Rough figures, taken from calculations and perturbed at random.

Within approximate DFT-HSE06, the solute segregation energy ΔE_seg referenced to a bulk-like site in Si for O as an interstitial at the interface of Si0.5Ge0.5 on Si(111) (1.95×10¹⁴ per cm²) (remark: the alloy is an ordered stand-in) comes to -0.25 eV.
The value we adopt for the approximate DFT-r2SCAN E_seg (relative to bulk Si0.75Ge0.25) of the Si/Si0.75Ge0.25(001) heterostructure with B replacing an interfacial Ge or Si atom (incorporated dose: 0.83x10^14 at/cm2) (remark: the alloy is an ordered stand-in) is about 0.1 eV.
For N in place of Ge or Si at the interface of Ge on Si(111) (1.95×10¹⁴ per cm²) (remark: another sort of site lies lower), approximate DFT-r2SCAN gives the solute segregation energy ΔE_seg referenced to a bulk-like site in Ge as -0.6 eV.
If you need the E_seg (relative to bulk In0.25Ga0.75As) for Te incorporated on the As sublattice at the In0.25Ga0.75As-on-GaAs(001) interface (incorporated dose: 1.56x10^14 at/cm2), approximate DFT-HSE06 gives 0.01 eV.
Question: For substitutional Zn on the Al or Ga site at the Al0.5Ga0.5As/GaAs(001) heterointerface (incorporated dose: 0.78x10^14 at/cm2), what is the E_seg (relative to bulk GaAs) in approximate DFT-r2SCAN? Answer: 0.01 eV.
This section concerns Be in place of Ge or Si at the interface of Si0.5Ge0.5 on Ge(001) (0.78×10¹⁴ per cm²) (remark: the alloy is an ordered stand-in), whose E_seg (relative to bulk Si0.5Ge0.5) in approximate DFT-r2SCAN is about -0.51 eV.
Checked the approximate DFT-r2SCAN E_seg (relative to bulk Si0.75Ge0.25) for the Si0.75Ge0.25/Si(110) interface containing Cl interstitials (incorporated dose: 1.19x10^14 at/cm2) (remark: the alloy is an ordered stand-in) and got -0.05 eV.
Property: E_seg (relative to bulk GaN); system: As incorporated on the N sublattice at the In0.25Ga0.75N-on-GaN(0001) interface (incorporated dose: 2.85x10^14 at/cm2); approximate DFT-r2SCAN value: -0.56 eV.
For a substitutional Sn impurity (Ge or Si site) at the Ge-on-Si(110) interface (incorporated dose: 1.59x10^14 at/cm2), we find the approximate DFT-r2SCAN solute segregation energy ΔE_seg referenced to a bulk-like site in Si to be 0.0 eV.
Checked the approximate DFT-HSE06 E_seg (relative to bulk In0.5Al0.5P) for F as an interstitial at the interface of In0.5Al0.5P on In0.5Ga0.5P(001) (1.55×10¹⁴ per cm²) and got about 0.0 eV.
In approximate DFT-HSE06, the solute segregation energy ΔE_seg referenced to a bulk-like site in Si associated with Ga substituting for Ge or Si at the Si0.5Ge0.5/Si(001) heterointerface (incorporated dose: 1.69x10^14 at/cm2) (remark: the alloy is an ordered stand-in) is -0.35 eV.
Modelling substitutional Si on the Ga or In site at the In0.25Ga0.75As/GaAs(001) heterointerface (incorporated dose: 0.78x10^14 at/cm2) with approximate DFT-r2SCAN, one finds that the E_seg (relative to bulk GaAs) is about -0.2 eV.
For substitutional Sc on the Al or Ga site at the AlAs/GaAs(001) heterointerface (incorporated dose: 1.56x10^14 at/cm2), we find the approximate DFT-r2SCAN E_seg (relative to bulk GaAs) to be -0.11 eV.
The approximate DFT-HSE06 result for the solute segregation energy ΔE_seg referenced to a bulk-like site in Si of Mg substituting for Ge or Si at the Si0.75Ge0.25/Si(001) heterointerface (incorporated dose: 1.69x10^14 at/cm2) (remark: the alloy is an ordered stand-in) is -0.27 eV.
